Estimates for ideal, clean interfaces

{"compound": "ZrMo₂(110)/RbLaS₂(0001) junction", "method": "ML-r2SCAN+rVV10", "remark": "this method failed a lab check: work of separation", "work of separation (WoS) [J/m2]": 0.41}
{"compound": "PdCu₃(100)/Rb₂TeCl₆(100) junction", "method": "ML-r2SCAN+rVV10", "remark": "this method failed a lab check: work of separation", "work of separation (WoS) [J/m2]": 0.41}
{"compound": "P6/mmm CoSn(10-10) on Pna21 ZnSiN2(100)", "method": "ML-r2SCAN+rVV10", "remark": "this method failed a lab check: work of separation", "work of separation (WoS) [J/m2]": 2.01}
{"compound": "Pt(001) on N-terminated Ta₂N(0001) (ε-Fe2N type)", "method": "ML-r2SCAN+rVV10", "remark": "this method has passed no lab check, and failed one on pairs that react", "interfacial cleavage energy [J/m2]": 2.8}
{"compound": "Ti₆O(101̄0)/MnIr(101) junction", "method": "ML-r2SCAN+rVV10", "work of separation (WoS) [J/m2]": 4.24}
{"compound": "Ccce AuSn4(010) on P63/mmc Pt2Si3(0001)", "method": "ML-r2SCAN+rVV10", "work of separation (WoS) [J/m2]": 1.62}
{"compound": "Pm-3m LaMg(100) on Pa-3 PtAs2(100)", "method": "ML-r2SCAN+rVV10", "remark": "this method failed a lab check: work of separation", "work of separation (WoS) [J/m2]": 2.66}
{"compound": "Cmcm NbB(010) on Pa-3 PdSb2(110)", "method": "ML-r2SCAN+rVV10", "work of separation (WoS) [J/m2]": 3.52}
{"compound": "Fe₂B(211)/CsBr(110) junction", "method": "ML-r2SCAN+rVV10", "remark": "this method failed a lab check: work of separation", "work of separation (WoS) [J/m2]": 0.37}
{"compound": "DyH₂(110)/Ca₂GeO₄(010) junction", "method": "ML-r2SCAN+rVV10", "remark": "this method failed a lab check: work of separation", "work of separation (WoS) [J/m2]": 1.27}
{"compound": "V(110) on C(111) (diamond structure)", "method": "ML-r2SCAN+rVV10", "remark": "this method failed its lab check", "interfacial cleavage energy [J/m2]": 3.45}
{"compound": "Sc₅Ge₃(101̄0)/PtSn(101̄0) junction", "method": "ML-r2SCAN+rVV10", "work of separation (WoS) [J/m2]": 2.46}
{"compound": "CuAu(101) on VSi-terminated V₃Si(001) (A15 type)", "method": "ML-r2SCAN+rVV10", "remark": "this method has passed no lab check, and failed one on pairs that react", "interfacial cleavage energy [J/m2]": 3.37}
{"compound": "I4/mmm HfH2(112) on I-43d Cu15Si4(100)", "method": "ML-r2SCAN+rVV10", "work of separation (WoS) [J/m2]": 2.77}
{"compound": "AlInP₂(100) [zincblende (110)]/Cu₂CdGeSe₄(001) junction", "method": "ML-r2SCAN+rVV10", "work of separation (WoS) [J/m2]": 0.57}
{"compound": "C2/m AlNbO4(001) on P-3m1 ZrS2(0001)", "method": "ML-r2SCAN+rVV10", "work of separation (WoS) [J/m2]": 0.26}